Machine-learning estimates, not calculations

The Si-W pair ($\mathrm{Si_{La}}$–$\mathrm{W_{La}}$) in hexagonal La$_2$O$_3$ (No. 164) was studied in surrogate HSE06 (remark: shallow levels aren't counted), where its (+3/+2) CTL below the CBM equals 2.33 eV.
Within surrogate HSE06, the Ca-Te pair ($\mathrm{Ca_{Ge}}$–$\mathrm{Te_{O}}$) in rutile GeO$_2$ (remark: shallow levels aren't counted) is found to have a (0/-1) CTL below the CBM of 1.56 eV.
The F-Be pair ($\mathrm{F_{O}}$–$\mathrm{Be_{i}}$) in quartz (SiO$_2$) (No. 154) was studied in estimated HSE06 (remark: shallow levels aren't counted), where its (+1/-1) CTL below the CBM equals 1.23 eV.
Within ML-estimated HSE06, C on In's site next to Ta on Ga's site in CuAu-I ordered InGaAs2 (P-4m2) (an ordered alloy) (remark: shallow levels aren't counted) is found to have a (+3/+2) CTL below the CBM of 0.56 eV.